At the ML-HSE06 with spin-orbit coupling where it matters, averaged at 300 K, over all directions level, tetragonal LuCuOSe [P4/nmm, #129] (carriers: holes) shows an avg. mh* at the HSE06 level of 0.76 m_0.
At the ML-r2SCAN+rVV10 level, orthorhombic RbLuMnSe₃ [Cmcm, #63] shows a hole mass of 2.23 m_0.
According to ML-r2SCAN meta-GGA, trigonal Al₃Ag₂₀Bi₂F₃₅ [P3̄, #147] has a hole mass of 16.7 m_0.
According to ML-r2SCAN meta-GGA, AgGaGeS3 [P21] has a hole mass of 1.13 m_0.
According to ML-r2SCAN meta-GGA, orthorhombic CsNH₂SeO₃ [Pnma, #62] has a hole mass of 14.5 m_0.
At the ML-HSE06 with spin-orbit coupling where it matters, averaged at 300 K, over all directions level, RaGdSi4N7 [P63mc] shows an avg. mh* at the HSE06 level of 1.75 m_0.
According to ML-r2SCAN meta-GGA, hexagonal Bi₆ZrO₈(PO₄)₂ [P6₃mc, #186] has a hole mass of 4.2 m_0.
At the ML-r2SCAN meta-GGA level, LiAgHfSe3 [P21/m] shows a hole mass of 0.67 m_0.